compound & space group & method & hydrostatic bulk modulus [GPa] \\
\hline
Ca$_{3}$HfSnO$_{7}$ & P1 & ML-r²SCAN & 139 \\
RbGd$_{2}$LiS$_{4}$ & Cmcm & ML-r²SCAN & 50 \\
C$_{24}$H$_{28}$N$_{2}$ & P$\bar{1}$ & ML-r2SCAN+rVV10 & 10 \\
WC6 & P6/mmm & ML-r²SCAN & 275 \\
Sr2AlVO6 & Fm-3m & ML-r²SCAN & 191 \\
Y$_{2}$Al$_{14}$Ni$_{7}$Se$_{7}$ & P$\bar{3}$m1 & ML-r²SCAN & 61 \\
BaCuRh2 & Cmcm & ML-r²SCAN & 79 \\
Ce4O4Se3 & C2/m & ML-r²SCAN & 78 \\